Learned estimates of DFT results for known or invented materials:

The point defect v_Te[0] in Y₃SiTe₂ in C2/m (under tellurium-rich conditions) was studied in ML-r2SCAN, where its defect formation energy equals 4.1 eV.
the KCl(001)–Ni(001) interface was studied in ML-r2SCAN+rVV10 with HSE06 band edges, where its electron barrier equals 2.3 eV.
Within ML-r2SCAN, PdAu₃Ir₄ in Pmma is found to have a plasma frequency of 4.9 eV.
CeO₂(111) (Fm3̄m) deposited on Cd₂GeAs₄(001) (Pnma) was studied in ML-r2SCAN+rVV10 with HSE06 band edges, where its valence offset (film less substrate) equals -2.5 eV.